Surrogate-model predictions

Task: estimate the ML-estimated HSE06 result for a complex of Fe substituting for Si and a Ge_Si substitution in diamond cubic Si.
Answer: binding energy evaluated at mid-gap 0.02 eV

Task: estimate the ML-predicted HSE06 result for Hf substituting for Ti with one Ni atom in place of a host Ti atom as its nearest neighbour in rutile TiO2.
Answer: binding energy (positive if they attract) (Hf_Ti(0) + Ni_Ti(-2) → Hf_Ti–Ni_Ti(-2)) -0.06 eV

Task: estimate the surrogate HSE06 result for magnesium on the hafnium site beside substitutional germanium on the zirconium sublattice in HfZrO4 in Pc (an ordered alloy).
Answer: binding energy, neutral complex from neutral partners 0.79 eV

Q: What does estimated HSE06 give for a single C atom replacing As next to the Mo_Ga substitutional defect in ZB GaAs?
A: The Fermi-level-dependent binding energy at the conduction band's bottom is -0.05 eV.

Task: estimate the ML-estimated HSE06 result for a Fe_Zr substitution paired with a Sr_Zr substitution in monoclinic ZrO2 in P21/c.
Answer: binding energy in the neutral charge state 0.94 eV

Q: What does ML-predicted HSE06 give for the Mn_Al-Sn_Al pair in theta-Al2O3?
A: The energy gain upon Mn_Al(-1) + Sn_Al(+1) → Mn_Al–Sn_Al(0) is 0.63 eV.

Q: What does estimated HSE06 give for a complex of C on the Ga site and a C_i interstitial in wurtzite GaN?
A: The binding energy in the neutral charge state is 3.64 eV.

Task: estimate the ML-HSE06 result for Lu on the Ga sublattice adjacent to one W atom in place of a host Ga atom in InGaZnO4 in P2/m (an ordered alloy).
Answer: energy gain upon Lu_Ga(0) + W_Ga(+3) → Lu_Ga–W_Ga(+3) 0.18 eV

Task: estimate the surrogate HSE06 result for a nearest-neighbor pair of an I atom occupying a N site and substitutional C on the Si sublattice in β-Si3N4.
Answer: binding energy (positive if they attract) (Fermi level at the valence band's top) 1.5 eV

Task: estimate the surrogate HSE06 result for In on Si's site next to Te on N's site in orthorhombic Si2N2O.
Answer: binding energy of the neutral pair 5.56 eV

Task: estimate the surrogate HSE06 result for As on In's site next to Sc on In's site in zinc-blende InP.
Answer: binding energy (positive if they attract) (between neutral defects) 0.12 eV

Q: What does estimated HSE06 give for one Al atom in place of a host In atom immediately neighbouring S at a site normally held by O in bixbyite In2O3 in Ia-3?
A: The binding energy (positive if they attract) (Al_In(0) + S_O(+6) → Al_In–S_O(+6)) is 1.15 eV.

Q: What does ML-predicted HSE06 give for Zn on the La site beside a Li_La substitution in rhombohedral LaAlO3 in R-3c?
A: The energy lowering upon pairing, Li_La(0) + Zn_La(0) → Li_La–Zn_La(0) is 0.84 eV.

Task: estimate the ML-HSE06 result for the 1NN complex of one Mo atom in place of a host Hf atom with Cu occupying one Hf site in m-HfO2.
Answer: binding energy (attraction positive) for Cu_Hf(-2) + Mo_Hf(+1) → Cu_Hf–Mo_Hf(-1) 1.25 eV

Task: estimate the ML-predicted HSE06 result for Nb occupying one B site immediately neighbouring a single Li interstitial in BN in F-43m.
Answer: pair binding energy for a Fermi level at the conduction band's bottom 2.93 eV

Task: estimate the ML-HSE06 result for Cd on Si's site next to Ge on Si's site in α-quartz SiO2.
Answer: neutral binding energy 0.27 eV